1. junction between InAlSb (In fraction 0.0625) and In0.3125Ga0.6875As0.4375P0.5625 (substrate: GaSb(001)): ML-HSE06 with spin–orbit coupling (remark: this method failed a lab check) valence band offset ΔEv (positive if lower in In0.3125Ga0.6875As0.4375P0.5625) 0.1 eV
2. junction between In0.3125Ga0.6875As0.8125P0.1875 and InAlAs (In fraction 0.375) (substrate: In0.375Al0.625As(001)): ML-HSE06 with spin–orbit coupling (remark: this method failed a lab check) valence band offset ΔEv (positive if lower in In0.375Al0.625As) 0.3 eV
3. InP/In0.1875Al0.8125As0.8125Sb0.1875 on InP(001): ML-HSE06 with spin–orbit coupling (remark: this method failed a lab check) valence band offset ΔEv (positive if lower in In0.1875Al0.8125As0.8125Sb0.1875) -0.3 eV
4. junction between InGaAs (In fraction 0.6875) and AlAs (substrate: InP(001)): ML-HSE06 with spin–orbit coupling (remark: this method failed a lab check) valence band offset ΔEv (positive if lower in AlAs) 0.4 eV